Machine-learning estimates, not calculations

[ML-predicted r2SCAN+rVV10] P6/mmm YSi2(11-20) on Pnma CoB(001): W_sep = 3.09 J/m2
[ML-predicted r2SCAN+rVV10] Fd-3m Ti2C(110) on F-43m TiCoSb(110) (remark: this method failed a lab check: work of separation): W_sep = 3.08 J/m2
[ML-predicted r2SCAN+rVV10] film of tetragonal Sr2Nb5O9 (001) on cubic LaZn (110): W_sep = 1.88 J/m2
[ML-predicted r2SCAN+rVV10] Co (0001) bonded to YB2 (10−11) (remark: this method has passed no lab check, and failed one on pairs that react): W_sep = 3.29 J/m2
[ML-predicted r2SCAN+rVV10] film of fcc Au (111) on cubic Xe (111) (remark: this method failed a lab check: work of separation): W_sep = 0.29 J/m2
[ML-predicted r2SCAN+rVV10] film of hcp Lu (10-10) on rhombohedral RbTmS2 (0001) (remark: this method failed a lab check: work of separation): W_sep = 0.23 J/m2
[ML-predicted r2SCAN+rVV10] film of α-Ga (100) on cubic Nb3Sn (111): W_sep = 3.33 J/m2
[ML-predicted r2SCAN+rVV10] P63mc ZnO(10-10) on P-3m1 SrMg2N2(0001): W_sep = 1.7 J/m2
[ML-predicted r2SCAN+rVV10] film of rhombohedral RbTbS2 (10-14) on cubic CdTe (111)B: W_sep = 0.52 J/m2
[ML-predicted r2SCAN+rVV10] film of fcc Pd (100) on orthorhombic IrGe (001): W_sep = 3.58 J/m2
[ML-predicted r2SCAN+rVV10] film of bcc Na (110) on fcc Th (110): W_sep = 0.89 J/m2
[ML-predicted r2SCAN+rVV10] P21212 Pd7Se4(010) on Fm-3m Cs2ZrCl6(110) (remark: this method failed a lab check: work of separation): W_sep = 0.36 J/m2
[ML-predicted r2SCAN+rVV10] film of cubic LaNi2 (100) on hexagonal Tm (10-10): W_sep = 2.79 J/m2
[ML-predicted r2SCAN+rVV10] film of D0a TaNi3 (010) on monoclinic As2S3 (010) (remark: this method failed a lab check: work of separation): W_sep = 2.6 J/m2
[ML-predicted r2SCAN+rVV10] film of rock-salt ErAs (100) on L12 NbIr3 (111): W_sep = 2.76 J/m2
[ML-predicted r2SCAN+rVV10] film of hexagonal TiB2 (0001) on orthorhombic IrGe (011): W_sep = 4.66 J/m2
[ML-predicted r2SCAN+rVV10] film of tetragonal MnF2 (110) on cubic K2PtCl6 (110): W_sep = 0.35 J/m2
[ML-predicted r2SCAN+rVV10] film of hexagonal V2AlC (10-10) on cubic CdTe (110) (remark: this method failed a lab check: work of separation): W_sep = 0.68 J/m2
[ML-predicted r2SCAN+rVV10] Ba (110) bonded to Mo2C (101) (remark: this method has passed no lab check, and failed one on pairs that react): W_sep = 2.14 J/m2
[ML-predicted r2SCAN+rVV10] film of orthorhombic PtGe2 (101) on tetragonal LaOF (001) (remark: this method failed a lab check: work of separation): W_sep = 0.74 J/m2
[ML-predicted r2SCAN+rVV10] film of tetragonal Hf5Te4 (100) on cubic TmAu (100): W_sep = 1.58 J/m2
[ML-predicted r2SCAN+rVV10] P63mc CdS(11-20) on I4/mmm BaO2(110): W_sep = 0.45 J/m2
[ML-predicted r2SCAN+rVV10] Fm-3m YH2(110) on Immm Ti3B4(001): W_sep = 1.78 J/m2
[ML-predicted r2SCAN+rVV10] Im-3m V(110) on Pca21 HfO2(110) (remark: this method failed a lab check: work of separation): W_sep = 3.06 J/m2